{"formula": "Pd3Y2Ge", "sg": "Fmmm, No. 69", "xc": "ML-r²SCAN", "lowest plasma frequency [eV]": 2.30}
{"formula": "SrYb3ZnSi6", "sg": "Pmm2", "xc": "ML-r²SCAN", "lowest plasma frequency [eV]": 1.32}
{"formula": "Y6Zn3Ga6Cu17", "sg": "Amm2", "xc": "ML-r²SCAN", "lowest plasma frequency [eV]": 2.80}
{"formula": "Sn5Nb6Y4Po9", "sg": "Fmm2, No. 42", "xc": "ML-r²SCAN", "lowest plasma frequency [eV]": 1.04}
{"formula": "Ga5CrY", "sg": "P4/mmm, No. 123", "xc": "ML-r²SCAN", "lowest plasma frequency [eV]": 4.11}
{"formula": "NiSr", "sg": "Cmcm, No. 63", "xc": "ML-r²SCAN", "lowest plasma frequency [eV]": 2.22}
{"formula": "Al2Ti6Si", "sg": "P-62m, No. 189", "xc": "ML-r²SCAN", "lowest plasma frequency [eV]": 1.49}
{"formula": "LaPt6As4", "sg": "P-6m2, No. 187", "xc": "ML-r²SCAN", "lowest plasma frequency [eV]": 2.92}
{"formula": "ZnNiCaSi2", "sg": "I-4m2, No. 119", "xc": "ML-r²SCAN", "lowest plasma frequency [eV]": 4.87}
{"formula": "AgZn2Ca4F", "sg": "Amm2, No. 38", "xc": "ML-r²SCAN", "lowest plasma frequency [eV]": 2.44}
{"formula": "La8Zn7In", "sg": "P-3", "xc": "ML-r²SCAN", "lowest plasma frequency [eV]": 2.41}
{"formula": "ZnAg7Bi3Pd12", "sg": "R-3", "xc": "ML-r²SCAN", "lowest plasma frequency [eV]": 3.26}